Surrogate-model predictions for known or invented materials (not calculations)

Co20Ta3B6 (R3m, no. 160) by ML-r2SCAN (remark: probably metallic, and in good metals electrons carry most of the heat) → minimum lattice thermal conductivity 1.6 W/m-K
Bi3La12SbO28 (C2/m, no. 12) by ML-r2SCAN → minimum lattice thermal conductivity 1.0 W/m-K
Ca4CrAs8Pt6Rh (P4/mbm, no. 127) by ML-r2SCAN (remark: probably metallic, and in good metals electrons carry most of the heat) → minimum lattice thermal conductivity 0.60 W/m-K
Li2BaO2 (I4_1/amd, no. 141) by ML-r2SCAN → minimum lattice thermal conductivity 1.0 W/m-K
LiNi2Fe3 (Pnc2, no. 30) by ML-r2SCAN (remark: probably metallic, and in good metals electrons carry most of the heat) → minimum lattice thermal conductivity 1.3 W/m-K
Rh3Y (R-3m, no. 166) by ML-r2SCAN (remark: probably metallic, and in good metals electrons carry most of the heat) → minimum lattice thermal conductivity 0.8 W/m-K
Sn3Ho2Pb3S12 (Pmc2_1, no. 26) by ML-r2SCAN → minimum lattice thermal conductivity 0.59 W/m-K
Zn3Sr2Si (Fmmm, no. 69) by ML-r2SCAN (remark: probably metallic, and in good metals electrons carry most of the heat) → minimum lattice thermal conductivity 0.61 W/m-K
In12RhLa3 (P4/mmm, no. 123) by ML-r2SCAN (remark: probably metallic, and in good metals electrons carry most of the heat) → minimum lattice thermal conductivity 0.49 W/m-K
Li10CuAgS16 (P1) by ML-r2SCAN → minimum lattice thermal conductivity 0.77 W/m-K
Ca4SbPO (I4mm) by ML-r2SCAN+rVV10 → minimum lattice thermal conductivity 0.9 W/m-K
Ca2O2H2IBr (Cm, no. 8) by ML-r2SCAN → minimum lattice thermal conductivity 0.58 W/m-K
Pt3Ta (P2_1/m, no. 11) by ML-r2SCAN (remark: probably metallic, and in good metals electrons carry most of the heat) → minimum lattice thermal conductivity 0.82 W/m-K
K2NaGaP2 (Ibam) by ML-r2SCAN+rVV10 → minimum lattice thermal conductivity 0.64 W/m-K
Ni2In10Al9Mg11 (P222_1, no. 17) by ML-r2SCAN (remark: probably metallic, and in good metals electrons carry most of the heat) → minimum lattice thermal conductivity 0.72 W/m-K
Pd2Rh5Ni (I4/mmm, no. 139) by ML-r2SCAN (remark: probably metallic, and in good metals electrons carry most of the heat) → minimum lattice thermal conductivity 1.1 W/m-K
NaCa2ReO6 (P21/c) by ML-r2SCAN → minimum lattice thermal conductivity 1.3 W/m-K
In5V3 (Amm2, no. 38) by ML-r2SCAN (remark: probably metallic, and in good metals electrons carry most of the heat) → minimum lattice thermal conductivity 0.67 W/m-K
Cu3CoLa2 (Pmm2, no. 25) by ML-r2SCAN (remark: probably metallic, and in good metals electrons carry most of the heat) → minimum lattice thermal conductivity 0.48 W/m-K
Ta4ZnRh5 (F-43m, no. 216) by ML-r2SCAN (remark: probably metallic, and in good metals electrons carry most of the heat) → minimum lattice thermal conductivity 0.82 W/m-K
KYbAl4H16 (C2/c, no. 15) by ML-r2SCAN → minimum lattice thermal conductivity 0.74 W/m-K
In9LaSr2 (P4/mmm, no. 123) by ML-r2SCAN (remark: probably metallic, and in good metals electrons carry most of the heat) → minimum lattice thermal conductivity 0.45 W/m-K
Sr3SiO5 (R3m, no. 160) by ML-r2SCAN → minimum lattice thermal conductivity 1.1 W/m-K
Pt2ZrO6 (P-31m, no. 162) by ML-r2SCAN → minimum lattice thermal conductivity 1.4 W/m-K